Estimates, from a fitted model

Columns: ML-estimated formation enthalpy [eV/atom]; ML-estimated thermal conductivity [W/(m K)]
KRbO2 = -1.26 1.08
NaAsOC = -0.68 2.99
Ni3Se = -0.20 11.7
SiOS = -1.97 6.9
CsCdI3 = -1.18 0.335
Mo3C2 = -0.15 22.5
SiRh3 = -0.55 13.6
WO4 (C2/c) = -1.56 4.05